Surrogate-model predictions for known or invented materials (not simulated directly)

With ML-r2SCAN with HSE06 band edges, we obtain for indium on the yttrium site in YVO<sub>4</sub> in #63 (under the most favorable growth conditions for the defect) (remark: further charges may be stable) an E<sub>form</sub> (E<sub>F</sub> at midgap) of 0.4 eV. With ML-hybrid DFT (HSE06), we obtain for Ni2AlTe6 in Pc an estimated electronic band gap of 0.0 eV. With an ML model of the study of a defect (r2SCAN, against HSE06's band edges, with one trapped carrier's self-interaction removed), we obtain for a hydrogen interstitial defect in Y<sub>3</sub>Ga<sub>5</sub>O<sub>12</sub> in #230 (remark: further charges may be stable) a defect formation energy for a midgap Fermi level, minimized over the allowed atomic chemical potentials of 0.6 eV. With ML-r2SCAN+U, we obtain for VIn<sub>8</sub>As<sub>7</sub>H<sub>8</sub>Pb<sub>4</sub>O<sub>40</sub> in #4 a CBM effective mass of 5 m_e.